Surrogate-model predictions

Within ML-estimated r2SCAN+rVV10, hexagonal PdTe(10-10) on orthorhombic PdSi(101) is found to have a W_sep of 1.2 J/m^2.
Within ML-estimated r2SCAN+rVV10, orthorhombic Ge2ON2(100) on orthorhombic LaCrO3(100) is found to have a W_sep of 3.2 J/m^2.
hexagonal SrPd5(0001) on cubic InSb(100) was studied in ML-estimated r2SCAN+rVV10 (remark: this method failed a lab check: work of separation), where its W_sep equals 2.7 J/m^2.
Within ML-estimated r2SCAN+rVV10, the interface between Ba(110) and KTaO3(110) (remark: this method failed a lab check: a work of adhesion's change between two substrates) is found to have a W_sep of 1.3 J/m^2.
I4/mcm Nb5Si3(100) on Fm-3m Co(100) was studied in ML-estimated r2SCAN+rVV10, where its W_sep equals 4.7 J/m^2.
Fd-3m LaRu2(100) on C2/m NbSb2(20-1) was studied in ML-estimated r2SCAN+rVV10, where its W_sep equals 2.6 J/m^2.
Within ML-estimated r2SCAN+rVV10, cubic LaS(100) on orthorhombic YGe3(010) is found to have a W_sep of 1.6 J/m^2.
Within ML-estimated r2SCAN+rVV10, cubic GdSb(100) on orthorhombic HfSi2(010) is found to have a W_sep of 2.2 J/m^2.